# Machine-learning estimates for possibly hypothetical materials (not simulated directly)

ML-r2SCAN with HSE06 band edges run on YGa2 contact to gallium arsenide (100) (remark: this method failed a lab check) finished: electron injection barrier = 0.40 eV
ML-r2SCAN+rVV10 run on NbRh3(110) [Pm-3m]/zirconium oxysulfide (100) [P2_13] (remark: this method failed a lab check) finished: W_sep = 2.95 J/m2
ML-r2SCAN+rVV10 run on Sr3BiN in P6_3/mmc, #194 finished: incompressibility = 39.8 GPa
ML-r2SCAN run on Sr4CuPd3B4C4 in P-42m, #111 finished: modulus of rigidity (G) = 51 GPa
ML-r2SCAN run on Co4Zn9 in I-43m, #217 finished: incompressibility = 128 GPa
ML-r2SCAN run on Na2LiB5P2O14 in P2_1/m, #11, (100) surface finished: energy of adsorption of COOH (r²SCAN meta-GGA) = 0.43 eV
ML-r2SCAN run on CaAl in Cmcm, #63, (010) surface finished: workfunction = 2.61 eV
ML-r2SCAN+rVV10 run on amorphous Sn83Zn17 oxide (remark: a learned potential made the glass) finished: formation energy per atom = -1.72 eV/atom